Estimated by a model fitted to DFT

According to ML-estimated r2SCAN+rVV10, β-W (110) deposited on RuO2 (100) has an ideal work of separation of 4.63 J/m2.
At the ML-estimated r2SCAN+rVV10 level, LaRh2 (111) deposited on Mo (100) shows an ideal work of separation of 3.56 J/m2.
At the ML-estimated r2SCAN+rVV10 level, La2BiO2 (101) deposited on Sr2SnS4 (010) (remark: this method failed a lab check: work of separation) shows an ideal work of separation of 1.09 J/m2.
At the ML-estimated r2SCAN+rVV10 level, Li (111) deposited on RbSmS2 (10-14) (remark: this method failed a lab check: work of separation) shows an ideal work of separation of 1.02 J/m2.
At the ML-estimated r2SCAN+rVV10 level, MgB2 (10-10) deposited on LiGa (110) shows an ideal work of separation of 2.4 J/m2.
At the ML-estimated r2SCAN+rVV10 level, P63/mmc AuSn(0001) on P6/mmm NbB2(10-11) shows an ideal work of separation of 2.01 J/m2.
At the ML-estimated r2SCAN+rVV10 level, YOF (0001) deposited on NaBiO3 (0001) shows an ideal work of separation of 0.26 J/m2.
According to ML-estimated r2SCAN+rVV10, NdZn (100) deposited on Pb (100) has an ideal work of separation of 2.05 J/m2.
According to ML-estimated r2SCAN+rVV10, Rh(111) on WSi2(101) (molybdenum disilicide structure) (remark: this method has passed no lab check, and failed one on pairs that react) has an ideal work of separation of 4.7 J/m2.
At the ML-estimated r2SCAN+rVV10 level, P6/mmm YB2(10-11) on Im-3m Nb(100) shows an ideal work of separation of 3.52 J/m2.
According to ML-estimated r2SCAN+rVV10, YPt3 (110) deposited on LiRhO2 (10-14) (remark: this method failed a lab check: work of separation) has an ideal work of separation of 2.3 J/m2.
According to ML-estimated r2SCAN+rVV10, I41/amd Mo2N(001) on Pnma YF3(010) (remark: this method failed a lab check: work of separation) has an ideal work of separation of 0.79 J/m2.
According to ML-estimated r2SCAN+rVV10, Fm-3m Rh(111) on F-43m NiMnSb(110) has an ideal work of separation of 3.83 J/m2.
According to ML-estimated r2SCAN+rVV10, TbZn (100) deposited on cubic CuI (110) (remark: this method failed a lab check: work of separation) has an ideal work of separation of 1.83 J/m2.
According to ML-estimated r2SCAN+rVV10, Pm-3m VTc(111) on F-43m GaP(111)B (remark: this method failed a lab check: work of separation) has an ideal work of separation of 3.87 J/m2.
According to ML-estimated r2SCAN+rVV10, the Al-terminated Ta2AlC (0001)/Ca (111) interface (remark: this method has passed no lab check, and failed one on pairs that react) has an ideal work of separation of 1.89 J/m2.
At the ML-estimated r2SCAN+rVV10 level, Fm-3m Ag(100) on I4/mcm RbN3(001) (remark: this method failed a lab check: work of separation) shows an ideal work of separation of 0.41 J/m2.
At the ML-estimated r2SCAN+rVV10 level, Zr5Al3C (10-11) deposited on Y4C5 (010) shows an ideal work of separation of 3.04 J/m2.
According to ML-estimated r2SCAN+rVV10, P63/mmc ZrNi3(0001) on P-31c Ti3O(0001) has an ideal work of separation of 4.56 J/m2.
According to ML-estimated r2SCAN+rVV10, Ir3Si (110) deposited on Ti (0001) has an ideal work of separation of 6.7 J/m2.
At the ML-estimated r2SCAN+rVV10 level, Fm-3m GeTe(110) on P21/c Pb2O3(10-1) shows an ideal work of separation of 1.26 J/m2.
According to ML-estimated r2SCAN+rVV10, Ge (111) deposited on KMgF3 (100) has an ideal work of separation of 0.27 J/m2.
According to ML-estimated r2SCAN+rVV10, Fm-3m Au(111) on I4/mmm Ba2PbO4(001) (remark: this method failed a lab check: work of separation) has an ideal work of separation of 0.77 J/m2.
According to ML-estimated r2SCAN+rVV10, Tm (0001) deposited on Hf5Ge3 (10-11) has an ideal work of separation of 2.86 J/m2.
At the ML-estimated r2SCAN+rVV10 level, NdGa2 (10-11) deposited on Mg2NF (101) (remark: this method failed a lab check: work of separation) shows an ideal work of separation of 1.63 J/m2.
According to ML-estimated r2SCAN+rVV10, cubic TaN (100) deposited on SrZrN2 (10-14) (remark: this method failed a lab check: work of separation) has an ideal work of separation of 1.27 J/m2.
At the ML-estimated r2SCAN+rVV10 level, Co2FeAl (110) deposited on LaLuO3 (100) (remark: this method failed a lab check: work of separation) shows an ideal work of separation of 1.57 J/m2.
According to ML-estimated r2SCAN+rVV10, Nb3B2 (100) deposited on Ta4N5 (100) has an ideal work of separation of 3.23 J/m2.
According to ML-estimated r2SCAN+rVV10, Pnma NiSi(011) on P213 PtAl(100) has an ideal work of separation of 2.58 J/m2.
At the ML-estimated r2SCAN+rVV10 level, AuSn4 (010) deposited on SnO2 (100) (remark: this method failed a lab check: work of separation) shows an ideal work of separation of 0.77 J/m2.
According to ML-estimated r2SCAN+rVV10, Pm-3m AuZn(100) on P63/mmc Ti2GaC(0001) has an ideal work of separation of 3.68 J/m2.
At the ML-estimated r2SCAN+rVV10 level, GaF3 (0001) deposited on BiF3 (101) shows an ideal work of separation of 0.62 J/m2.